None of the values below was calculated or measured; each is a machine-learned estimate of what the named method would yield. Some random noise has been added.

Entry for a vacancy of Si next to interstitial vanadium in zinc-blende SiGe (F-43m, an ordered alloy): ML-predicted HSE06 pairing energy (neutral pair from neutral constituents, positive means attraction) = 2.9 eV.
For reference, the ML-predicted HSE06 pairing energy (positive = bound) for neutral defects for the (Zn_i–Cr_Ge) defect complex in zinc-blende Si0.5Ge0.5 (ordered alloy) is 2.0 eV.
Q: What is the ML-predicted HSE06 interstitial trapping energy for a single sulfur interstitial held at a vacancy decorated with four C on adjacent substitutional sites in diamond-cubic Ge (Fd-3m) (remark: all defects neutral)? A: about 2.9 eV.
The entry for an extra scandium atom between lattice sites at the junction of Ir₂Si and germanium(111) (remark: an idealized interface) records the ML-predicted r2SCAN segregation energy (dopant energy at the best interface site minus that inside the semiconductor) as -3.2 eV.
